Machine-learning estimates, not calculations

alpha-Al2O3 (R-3c), interstitial Cu paired with a Cu atom at an interstitial site by estimated HSE06 -> binding energy for E_F pinned at mid-gap 0.05 eV
HfZrO4 (Pc), Lu on Hf's site next to Si on Hf's site, an ordered alloy by ML-estimated HSE06 -> fixed-charge binding energy (q = -3) -0.13 eV
monoclinic HfO2 (P21/c), complex of Mo replacing a Hf atom and W on the Hf site by ML-HSE06 (remark: shallow levels aren't counted) -> 0/-1 thermodynamic level (from VBM) 4.5 eV
zinc-blende InP (F-43m), nearest-neighbour pair of an interstitial Na atom and the Sn_In substitutional defect by ML-HSE06 -> energy released by the reaction Sn_In(+1) + Na_i(+1) + 2 e⁻ → Sn_In–Na_i(0) -0.27 eV
silicon, substitutional Pt on the Si site paired with the Ge-on-Si substitution at nearest-neighbour distance by ML-predicted HSE06 -> binding energy associated with Ge_Si(0) + Pt_Si(+1) → Ge_Si–Pt_Si(+1) 0.06 eV
4H-SiC (P63mc), B occupying one C site and one As atom in place of a host C atom on neighbouring sites by ML-HSE06 -> binding energy of the complex formed via As_C(+1) + B_C(0) → As_C–B_C(+1) 0.36 eV
monoclinic ZrO2 (P21/c), Cl interstitial paired with a Cr atom at an interstitial site by estimated HSE06 (remark: shallow levels aren't counted) -> transition level above valence band (+3/+2) 2.08 eV
diamond-cubic Ge (Fd-3m), Au on Ge's site next to Zn on Ge's site by surrogate HSE06 (remark: shallow levels aren't counted) -> 0/-1 charge-state transition energy above the VBM 0.13 eV
beta-Ga2O3 (C2/m), complex of substitutional Hf on the Ga site and one Sr atom in place of a host Ga atom at nearest-neighbour separation by ML-estimated HSE06 -> energy released by the reaction Hf_Ga(+1) + Sr_Ga(-1) → Hf_Ga–Sr_Ga(0) 0.5 eV
BeO, In_Be + V_Be complex in the -3 charge state, wurtzite by ML-predicted r2SCAN -> migration barrier 2.25 eV
Si2N2O (Cmc21), nearest-neighbour pair of P substituting for Si and interstitial Cu by estimated HSE06 -> binding energy of the neutral pair 3.42 eV
beta-Si3N4, Al_Si substitutional defect and the Be interstitial side by side by ML-HSE06 (remark: shallow levels aren't counted) -> +1/-1 level relative to the VBM 4.09 eV
wurtzite AlN (P63mc), Li on Al's site next to a vacancy of Al by ML-predicted HSE06 (remark: shallow levels aren't counted) -> transition level for -1/-2 relative to the VBM 2.27 eV
La2O3 (P-3m1), O-site Se with an adjacent O vacancy in charge state 0, hexagonal by ML-predicted HSE06 -> activation energy for migration 3.08 eV
alpha-SnO (P4/nmm), Be substituting for Sn in the first coordination shell of F substituting for O by ML-predicted HSE06 -> pair binding energy (Be_Sn(0) + F_O(+1) → Be_Sn–F_O(+1)) 0.3 eV
zinc-blende ZnSe, Ni in interstitial configuration in the +2 charge state by estimated r2SCAN -> hopping barrier for long-range diffusion 0.52 eV
CaF2, -2 state of vacancy-mediated Sr_Ca (V_Ca partner), fluorite-type by ML-predicted r2SCAN -> migration barrier 2.53 eV
zinc-blende ZnS, Ti(Zn) diffusing via V(Zn) in the 0 charge state by estimated r2SCAN -> migration barrier 1.52 eV
NiSi2 (Fm-3m), Sc(Si) diffusing via V(Si), fluorite-type by estimated r2SCAN -> rate-limiting migration barrier 1.89 eV
zinc-blende SiGe, B substituting for Ge next to substitutional C on the Ge site, an ordered alloy by ML-HSE06 -> binding energy (positive if they attract) (B_Ge(-1) + C_Ge(0) → B_Ge–C_Ge(-1)) -0.27 eV